Properties predicted by machine learning for real and hypothetical materials (not simulated directly)

Calculations on Mg2Pd3Zn6 [P-1] with ML-r2SCAN meta-GGA yield a maximum plasma frequency of 6.58 eV.
Calculations on Ca₆ZrAl₁₁Cu₈ [P6̄, hexagonal] with ML-r2SCAN meta-GGA yield a maximum plasma frequency of 3.78 eV.
Calculations on BaLa₃Y₉Al₆ [P4/nmm, tetragonal] with ML-r2SCAN meta-GGA yield a maximum plasma frequency of 2.10 eV.
Calculations on YMg₂LiGe [I4mm, tetragonal] with ML-r2SCAN meta-GGA yield a maximum plasma frequency of 4.17 eV.